Values estimated by a neural network for possibly hypothetical materials (not calculations):

[ML-r²SCAN+rVV10 with HSE06 band edges] YH₂(111)/Sr₃As₄(010) Schottky contact (remark: this method failed a lab check): electron barrier = 0.21 eV
[ML-r2SCAN] Na6LaSb3 (space group R-3m): electronic permittivity by r2SCAN = 9.6